Approximate values from a learned model (not first-principles results):

| crystal | symmetry | case | method | surface energy [J m-2] |
|---|---|---|---|---|
| MnW5Ta6 | Immm | (1 1 2) face | ML-r²SCAN | 3.05 |